Estimated by a model fitted to DFT

3C-SiC, complex of boron on the carbon site and beryllium substituting for silicon by ML-predicted HSE06 (remark: shallow levels aren't counted) → position of the -1/-2 level above the VBM 2.04 eV
ferroelectric orthorhombic HfO2, complex of calcium at a hafnium site and tantalum on the hafnium site by ML-HSE06 (remark: shallow levels aren't counted) → ε(-2/-4) referenced to the valence band edge 5.53 eV